Estimated by a model fitted to DFT

m-HfO<sub>2</sub>, Mn<sub>Hf</sub>–N<sub>i</sub> complex / surrogate HSE06 (remark: shallow levels aren't counted) / (0/-) charge transition level above the VBM 2.87 eV
4H-SiC [P6<sub>3</sub>mc], P<sub>Si</sub>–Pt<sub>C</sub> complex / ML-estimated HSE06 / pair binding energy ((P<sub>Si</sub>–Pt<sub>C</sub>)<sup>3+</sup> from P<sub>Si</sub><sup>+</sup> + Pt<sub>C</sub><sup>2+</sup>, isolated defects minus complex) -0.51 eV
GeO2 [P3121], Co migration by the interstitial mechanism, α-quartz, charge +3 / ML-predicted r2SCAN / migration barrier 0.44 eV
hexagonal GaN, P<sub>N</sub>–Y<sub>Ga</sub> complex / estimated HSE06 (remark: shallow levels aren't counted) / (+/0) charge transition level above the VBM 0.42 eV
zinc-blende Si<sub>0.5</sub>Ge<sub>0.5</sub> [F-43m], Al<sub>Ge</sub>–Sb<sub>Si</sub> complex, an ordered alloy / surrogate HSE06 / pair binding energy (E<sub>F</sub> = E<sub>v</sub> + E<sub>g</sub>/2, isolated defects minus complex) 0.58 eV
beta-Ga<sub>2</sub>O<sub>3</sub>, Ta<sub>Ga</sub>–V<sub>O</sub> complex / estimated HSE06 / pair binding energy ((Ta<sub>Ga</sub>–V<sub>O</sub>)<sup>2+</sup> from Ta<sub>Ga</sub><sup>2+</sup> + V<sub>O</sub><sup>0</sup>, isolated defects minus complex) -0.29 eV
cubic GaAs, O<sub>As</sub>–Cu<sub>i</sub> complex / ML-predicted HSE06 / pair binding energy ((O<sub>As</sub>–Cu<sub>i</sub>)<sup>2+</sup> from O<sub>As</sub><sup>+</sup> + Cu<sub>i</sub><sup>+</sup>, isolated defects minus complex) -0.02 eV
ordered Hf<sub>0.5</sub>Zr<sub>0.5</sub>O<sub>2</sub> [Pc], Mg<sub>Zr</sub>–Ta<sub>Hf</sub> complex, an ordered alloy / estimated HSE06 / pair binding energy (E<sub>F</sub> = E<sub>v</sub> + E<sub>g</sub>/2, isolated defects minus complex) 0.47 eV
diamond cubic Si [Fd-3m], N on Si's site next to interstitial vanadium (V, which isn't a vacancy) / ML-estimated HSE06 / pair binding energy ((N<sub>Si</sub>–vanadium<sub>i</sub>)<sup>+</sup> from N<sub>Si</sub><sup>0</sup> + vanadium<sub>i</sub><sup>+</sup>, isolated defects minus complex) 1.89 eV
baddeleyite (ZrO<sub>2</sub>), Be<sub>Zr</sub>–W<sub>Zr</sub> complex / estimated HSE06 (remark: shallow levels aren't counted) / (2-/3-) charge transition level above the VBM 5.13 eV
α-Al2O3 [R-3c], Be on Al's site next to Hf on Al's site / ML-HSE06 / pair binding energy ((Be<sub>Al</sub>–Hf<sub>Al</sub>)<sup>-</sup> from Be<sub>Al</sub><sup>-</sup> + Hf<sub>Al</sub><sup>0</sup>, isolated defects minus complex) 0.4 eV
fluorite-type CaF<sub>2</sub>, Cr diffusing interstitially, +3 charge state / ML-predicted r2SCAN / migration barrier 2.34 eV
sinoite (Si<sub>2</sub>N<sub>2</sub>O), As<sub>Si</sub>–V<sub>Si</sub> complex / ML-HSE06 / pair binding energy (E<sub>F</sub> = E<sub>v</sub> + E<sub>g</sub>/2, isolated defects minus complex) 2.34 eV
HfSiO4 [I41/amd], Sc on Si's site next to Ti on Hf's site / ML-predicted HSE06 / pair binding energy ((Sc<sub>Si</sub>–Ti<sub>Hf</sub>)<sup>3-</sup> from Sc<sub>Si</sub><sup>-</sup> + Ti<sub>Hf</sub><sup>2-</sup>, isolated defects minus complex) -0.49 eV
wurtzite AlN [P6<sub>3</sub>mc], Ag<sub>Al</sub>–N<sub>i</sub> complex / ML-estimated HSE06 (remark: shallow levels aren't counted) / (3-/5-) charge transition level above the VBM 5.57 eV
zinc-blende AlAs, Zn diffusing interstitially, +2 charge state / ML-r2SCAN / migration barrier 0.51 eV
zinc-blende InP [F-43m], Al on In's site next to interstitial Mn / surrogate HSE06 / pair binding energy (n-type limit, E<sub>F</sub> = E<sub>c</sub>, isolated defects minus complex) 0.12 eV
anatase TiO<sub>2</sub>, F–vacancy pair moving on the O sublattice, +3 charge state / estimated HSE06 / migration barrier 1.25 eV
rhombohedral LiTaO<sub>3</sub>, In diffusing interstitially, +3 charge state / ML-predicted HSE06 / migration barrier 2.45 eV
InGaZnO<sub>4</sub> [P2/m], Na<sub>Zn</sub>–W<sub>Zn</sub> complex, an ordered alloy / ML-predicted HSE06 / pair binding energy ((Na<sub>Zn</sub>–W<sub>Zn</sub>)<sup>3+</sup> from Na<sub>Zn</sub><sup>-</sup> + W<sub>Zn</sub><sup>4+</sup>, isolated defects minus complex) 1.4 eV
zinc-blende ZnS, Ti diffusing interstitially, +2 charge state / estimated r2SCAN / migration barrier 1.24 eV
wurtzite ZnO, Ta<sub>Zn</sub>–Co<sub>i</sub> complex / estimated HSE06 / pair binding energy ((Ta<sub>Zn</sub>–Co<sub>i</sub>)<sup>2+</sup> from Ta<sub>Zn</sub><sup>+</sup> + Co<sub>i</sub><sup>+</sup>, isolated defects minus complex) -0.52 eV
rock-salt MgO, In<sub>Mg</sub>–In<sub>Mg</sub> complex / ML-predicted HSE06 / pair binding energy ((In<sub>Mg</sub>–In<sub>Mg</sub>)<sup>2+</sup> from In<sub>Mg</sub><sup>+</sup> + In<sub>Mg</sub><sup>+</sup>, isolated defects minus complex) -0.5 eV
hexagonal La<sub>2</sub>O<sub>3</sub>, Te–vacancy pair moving on the O sublattice, +2 charge state / ML-predicted r2SCAN / migration barrier 2.36 eV